Rough figures, taken from calculations and perturbed at random

- o-HfO2 in Pca21, nearest-neighbor pair of substitutional strontium on the hafnium sublattice and silicon on the hafnium site: approximate HSE06 (remark: the host may rearrange around Si_Hf–Sr_Hf(0)) defect-pair binding energy for Si_Hf(0) + Sr_Hf(0) → Si_Hf–Sr_Hf(0) 1.63 eV
- α-Al2O3, C replacing an Al atom next to N replacing an O atom: approximate HSE06 (remark: C_Al–N_O(-4) has rearranged away from the named sites; C_Al–N_O(-4) may not be converged; the host may rearrange around C_Al–N_O(-4)) transition level above valence band (-3/-4) 7.56 eV
- monoclinic ZrO2, titanium replacing a zirconium atom paired with an extra, interstitial oxygen atom: approximate HSE06 (remark: the host may rearrange around Ti_Zr–O_i(-3)) binding energy (positive if they attract) (Ti_Zr(-1) + O_i(-2) → Ti_Zr–O_i(-3)) 0.36 eV